| Compound | Space group | System | Method | Remark | Result |
|---|---|---|---|---|---|
| triclinic C7H10PdO10 | No. 2 | - | ML-r2SCAN+rVV10 | - | crystal density 2.3 g/cm^3 |
| triclinic V3OF11 | No. 1 | - | ML-r2SCAN+U | - | energy separation to the next valence band of the same spin 0.03 eV |
| HfCrMn | P-62m | - | ML-r2SCAN | - | daylight transmission at 10 nm thickness 21 % |
| GaAl3Sb4 | P-43m | Sb on Al's site, in the growth that favours it most | ML-r2SCAN+rVV10 with HSE06 band edges | further charges may be stable | formation energy at the VBM for charge state +1 0.8 eV |
| monoclinic Pt2PdCu3Al8Sc3La | No. 6 | - | ML-r2SCAN | - | C13 75 GPa |
| Y2Al25V2Fe2Sn2 | R-3m | - | ML-r2SCAN | - | DOS at the Fermi level 0.37 per eV per atom |
| Li2GeIrO6 | Pnn2 | at 300 K | ML-r2SCAN | - | anharmonic phonon linewidth as a percentage of phonon frequency (weighted by heat capacity) 3.1 |
| rhombohedral PtIrLa6 | No. 148 | - | ML-r2SCAN | - | magnetic polarization J 0.03 T |